Approximate values from a learned model for materials that may not exist.

Calculations on C14H8I2O6U [Pm] with ML-r²SCAN and r²SCAN+rVV10 yield an ε(0) of 4.89.
With ML-r²SCAN and r²SCAN+rVV10, we obtain for CsLi2As [Pmmn] an ε(0) of 10.5.
Calculations on Ca3Ga4O9 [Cmm2] with ML-r²SCAN+rVV10 yield an ε(0) of 10.6.
With ML-r²SCAN, we obtain for Mg2ScTaO6 [Pbam] an ε(0) of 20.6.
Calculations on Cu7SnAl16O32 [P3] with ML-r²SCAN0 yield an ε(0) of 13.4.
Calculations on Ca4RuRhV2O12 [P-1] with ML-r²SCAN+U, with HSE06's ε∞ yield an ε(0) of 42.7.
Calculations on Sr2HgO2I2 [C2/m] with ML-HSEsol yield an ε(0) of 9.9.
Calculations on Cs2AgF4 [Cmce] with ML-r²SCAN and HSE06 yield an ε(0) of 6.9.
With ML-r²SCAN and HSE06, we obtain for Ca5NaO6 [P-6] an ε(0) of 13.8.
With ML-r²SCAN+U and HSE06, we obtain for Cd2Mn3O8 [P63mc] an ε(0) of 13.5.
Calculations on CaTl2Cr2NiF12 [Cc] with ML-r²SCAN+U and HSE06 yield an ε(0) of 10.2.
Calculations on Na3PtSc3O8 [R-3m] with ML-r²SCAN+D4 yield an ε(0) of 11.8.
With ML-r²SCAN, we obtain for CsTlO2 [R-3m] an ε(0) of 17.6.
With ML-r²SCAN+U and HSE06, we obtain for Cu2AlMgO4 [P-3m1] an ε(0) of 8.6.
With ML-r²SCAN, we obtain for Dy3PaO7 [C2221] an ε(0) of 20.0.
With ML-r²SCAN, we obtain for Cd3NiTe3O7 [I222] an ε(0) of 12.8.
Calculations on LiBa6CaLa6NiW6O36 [P1] with ML-r²SCAN+U and HSE06 yield an ε(0) of 27.2.
With ML-r²SCAN+U and HSE06, we obtain for sodium nickel oxide (NaNiO2) [Pmmn] an ε(0) of 9.8.
Calculations on V16Si7GeO48 [P1] with ML-r²SCAN+U yield an ε(0) of 12.9.
Calculations on calcium tungstate (CaWO4) [I41/amd] with ML-HSE06 yield an ε(0) of 7.6.
Calculations on Zn8Ge4Si4AsP15 [P1] with ML-r²SCAN yield an ε(0) of 11.6.
Calculations on NaGaTe2 [Cmc21] with ML-r²SCAN yield an ε(0) of 11.9.
With ML-r²SCANh, we obtain for In2MoO6 [C2/c] an ε(0) of 20.9.
With ML-r²SCAN, we obtain for Mg4Cd2Ga3SbP2O18 [R3] an ε(0) of 10.2.
Calculations on rhodium(III) sulfide (Rh2S3) [P21/c] with ML-r²SCAN yield an ε(0) of 22.8.
Calculations on hexagonal holmium oxide with ML-PBEsol+U yield an ε(0) of 19.8.
With ML-r²SCAN and r²SCAN+rVV10, we obtain for W3MgTe8 [P-1] an ε(0) of 17.6.
Calculations on lead orthovanadate (Pb3V2O8) [C2] with ML-r²SCAN yield an ε(0) of 33.7.
Calculations on Mn2Mo3O8 [R3] with ML-r²SCAN yield an ε(0) of 15.9.
Calculations on Sr3TeO6 [R-3] with ML-r²SCAN+rVV10 yield an ε(0) of 9.2.
With ML-r²SCAN, we obtain for C18H15Cl3O2 [P-1] an ε(0) of 3.82.
Calculations on SrMg2F6 [P42/mnm] with ML-r²SCAN yield an ε(0) of 6.31.